# Output of a DFT surrogate

crystal & symmetry & method & result \\
\hline
orthorhombic Ti₂TeSi & Cmcm & ML-LDA & atomic volume 17.7 Å³ per atom \\
monoclinic KAcO₂ & P2₁/c & ML-r2SCAN & Debye temperature from the mean phonon frequency 388 K \\
Al14Co3CuSn3W7O50 & P21/c & ML-r2SCAN+U and HSE06 & refractive index anisotropy (Δn) 0.111 \\
orthorhombic Ti₂BBa & Cmmm & ML-r2SCAN & absorption cross section per unit volume of a small sphere in water from 700 to 1350 nm 6.43 μm²/μm³ \\
triclinic (NH₄)₄(HTeOF₃)(HTeCO₅F₃)(CO₄) & P1 & ML-r2SCAN+rVV10 shifted to the HSE06 gap & birefringence Δn at long wavelengths 0.068 \\
trigonal Ba₃YFe₂O₉ & P3̄m1 & ML-r2SCAN+U & product of resistivity and mean free path 48.3 ×10⁻¹⁶ Ω m² \\
BeZnGeS4 & Ccce & ML-r2SCAN & effective mass of holes in the c direction 0.96 m0 \\
triclinic gold(II) sulfate & P1 & ML-r2SCAN+rVV10 & ΔE_f with SOC -0.91 eV per atom \\
tetragonal SnMn₄Al₈ & I4/mmm & ML-r2SCAN & N(E_F) 0.379 per eV per atom \\
tetragonal Y₃Zr₉Nb₆Ge₂ & P4/nmm & ML-r2SCAN & predicted E_g^SOC 0.00 eV \\
rhombohedral lanthana & R3̄c & ML-HSE06 & predicted direct band gap 5.35 eV \\
tetragonal CaIn₂Ir₃ & P4/mmm & ML-r2SCAN & Debye temperature 280 K \\